* (10-2) monoclinic SO3 surface (space group P2_1/c, #14): ML-r2SCAN E_surf 0.0 J m⁻²
* (001) tetragonal CaIrGe surface (space group P4/nmm, #129): ML-r2SCAN E_ads(H) from r2SCAN -0.1 eV
* largely disordered MgV deposited on ZrO2: ML-r2SCAN (remark: a learned potential made the glass; this method failed a lab check) effective work function (EWF) 3.5 eV
* monoclinic KNdSiS4 (space group P2_1, #4): ML-r²SCAN+rVV10 (remark: 4f levels left out) predicted energy gap 3.1 eV
* orthorhombic ScBe2GaSi3PN9 (space group Pmma, #51): ML-r2SCAN (remark: without LO-TO splitting) ω_max(Γ) 1100 1/cm
* (001) monoclinic GaF3 surface (space group C2/m, #12): ML-r²SCAN+rVV10 ionisation energy 10.3 eV
* AlAs0.5625Sb0.4375/InAs0.125P0.875 on InAs(001): ML-HSE06+SOC (remark: this method failed a lab check) valence band discontinuity ΔEv (positive if higher in AlAs0.5625Sb0.4375) 0.2 eV
* (101) orthorhombic LaFeIn surface (space group Pnma, #62): ML-r²SCAN+rVV10 E_surf 1.0 J m⁻²
* rhombohedral Tl2TcBr6 (space group R-3, #148): ML-r²SCAN+rVV10 electron effective mass m* 2.0 m_0
* bilayer Co3Sn4O10(OH)2: ML-r²SCAN+rVV10 (remark: this method failed a lab check) work of separation 0.45 J m⁻²
* SiGe (Ge fraction 0.125)/SiGe (Ge fraction 0.15625) heterojunction grown on GaAs(110): ML-HSE06+SOC (remark: this method failed a lab check) valence band discontinuity ΔEv (positive if higher in Si0.875Ge0.125) 0.0 eV
* monoclinic (B3V4H16)(BCl4) (space group Cm, #8): ML-r²SCAN+rVV10 bulk modulus 21 GPa
* Cu3ZnCr4O12 (space group Im-3): ML-r2SCAN E_f -1.6 eV per atom
* Pd(111) on Ca-terminated CaZrO3(010): ML-r²SCAN+rVV10 with HSE06 band edges n-type SBH 2.7 eV
* Zr6VRh5 (space group Immm), (010) surface: ML-r2SCAN workfunction 4.0 eV
* amorphous Si50Al23Ta16Sc11 oxynitride with 12% N: ML-r2SCAN (remark: a learned potential made the glass) formation energy per atom -2.8 eV per atom
* rhombohedral Ti4Mo3 (space group R-3, #148): ML-r2SCAN predicted energy gap 0.0 eV
* orthorhombic Sr3Y2P4 (space group Pnnm, #58), vacant P site, in the growth that favours it most: ML-r²SCAN+rVV10 with HSE06 band edges (remark: further charges may be stable) energy of defect formation with the Fermi level at the gap centre 0.3 eV
* triclinic TlBO2 (space group P-1, #2): ML-r2SCAN static εr 12
* tetragonal InGaP2(100) [zincblende (110)] covered by hcp Er(0001): ML-r²SCAN+rVV10 (remark: this method failed a lab check) work of separation 2.6 J m⁻²
* (010) monoclinic ZnV2O6 surface (space group C2/c, #15), from the bulk band edges: ML-r2SCAN ionisation energy 8.7 eV
* trigonal Mg11SnSe12 (space group P3m1, #156): ML-r²SCAN+rVV10 E_f -1.4 eV per atom
* orthorhombic BaMg3O4 (space group Pnma, #62): ML-r2SCAN electronic part of the relative permittivity at the r²SCAN level 3.2
* In0.25Al0.75As0.375P0.625/GaAs on GaAs(110): ML-HSE06+SOC (remark: this method failed a lab check) valence band discontinuity ΔEv (positive if higher in In0.25Al0.75As0.375P0.625) -0.7 eV
* (001) orthorhombic Sr2AuO3 surface (space group Immm, #71): ML-r2SCAN workfunction 2.4 eV
* tetragonal Mg2SnSe4 (space group I-4, #82): ML-HSE06 predicted energy gap 2.4 eV
* (001) triclinic Sr5V2N7 surface (space group P-1, #2): ML-r2SCAN E_surf 0.9 J m⁻²
* (10-17) rhombohedral YTiAs2 surface (space group R-3m, #166): ML-r2SCAN workfunction 3.5 eV
* SiPdIn4 (space group Cmcm), In and Pd on each other's sites, charge: 0: ML-r2SCAN ΔE for site exchange of a nearby atom pair 1.2 eV
* triclinic C15H19NO2S (space group P-1, #2): ML-r²SCAN+U (remark: without LO-TO splitting) ω_max(Γ) 3153 1/cm
* melt-quenched amorphous Ga0.18Ge0.17Si0.2S0.45: an ML model of a learned potential density 3.0 g/cm3
* hexagonal Re(10-10) deposited on tetragonal BaAu2O4(112): ML-r²SCAN+rVV10 with HSE06 band edges (remark: this method failed a lab check) n-type SBH 1.2 eV